Estimated by a model fitted to DFT

c-Si, Ag on Si's site next to P on Si's site by ML-estimated HSE06 (remark: shallow levels aren't counted) → transition level below conduction band (0/-1) 0.29 eV
theta-Al2O3, nearest-neighbor pair of an extra, interstitial Ni atom and a Ge_Al substitution by ML-predicted HSE06 → fixed-charge binding energy (q = -1) 0.75 eV
4H-SiC, O on C's site next to interstitial Cu by ML-HSE06 (remark: shallow levels aren't counted) → +3/+1 charge-state transition energy above the VBM 0.9 eV
monoclinic HfO<sub>2</sub> [P2<sub>1</sub>/c], vanadium in an interstitial position neighboring the Hf self-interstitial by estimated HSE06 → pair binding energy (Fermi level at the host's own trapped hole's level, energy released on pairing) -1.95 eV